## Rh2CF2 (P-3m1)
ML-r2SCAN results
ΔH_f: -0.9 eV per atom

## C₇H₃N₄I (P2₁)
ML-r2SCAN+rVV10 results
ΔH_f: 0.2 eV per atom